Values estimated by a neural network for known or invented materials.

BaSb2O6 (P-31m)
functional: ML-r2SCAN
clamped-ion dielectric permittivity ε(∞): 3.2

Ho₃AlS₆ (Cm, No. 8)
functional: ML-r2SCAN
clamped-ion dielectric permittivity ε(∞): 5.7

AgIrO₂ (P2₁2₁2, No. 18)
functional: ML-r2SCAN and PBEsol+U
clamped-ion dielectric permittivity ε(∞): 13

V₇FeCu₄S₄O₁₂ (P2₁, No. 4)
functional: ML-HSE06, on the structure from r2SCAN+U
clamped-ion dielectric permittivity ε(∞): 7.7

FrK₅TiTl₂Cl₁₂ (P2₁/c, No. 14)
functional: ML-HSE06
clamped-ion dielectric permittivity ε(∞): 2.9

ZnZrN2 (Pna21)
functional: ML-r2SCANh
clamped-ion dielectric permittivity ε(∞): 6.1

Nd₃TaO₇ (C222₁, No. 20)
functional: ML-r2SCAN
clamped-ion dielectric permittivity ε(∞): 4.3

Rb₂NaFeF₆ (Fm-3m, No. 225)
functional: ML-HSE06
clamped-ion dielectric permittivity ε(∞): 2.2

Sr3In2Si3O12 (Ia-3d)
functional: ML-r2SCAN
clamped-ion dielectric permittivity ε(∞): 3.2

GaNaZrS3 (Cmcm)
functional: ML-r2SCAN
clamped-ion dielectric permittivity ε(∞): 9

BaWON₂ (Pna2₁, No. 33)
functional: ML-r2SCANh
clamped-ion dielectric permittivity ε(∞): 6.8

CoTi(NpO₄)₂ (P-1, No. 2)
functional: ML-HSE06
clamped-ion dielectric permittivity ε(∞): 5.3

La₆MgO₄(PO₄)₄ (P-1, No. 2)
functional: ML-HSE06
clamped-ion dielectric permittivity ε(∞): 3.3

SrAl₂O₄ (P2₁/c, No. 14)
functional: ML-r2SCAN
clamped-ion dielectric permittivity ε(∞): 2.8

Li₂SiSe₃ (Cc, No. 9)
functional: ML-r2SCANh
clamped-ion dielectric permittivity ε(∞): 4.5

Ge2SeS3 (C2/m)
functional: ML-HSE06
clamped-ion dielectric permittivity ε(∞): 5.3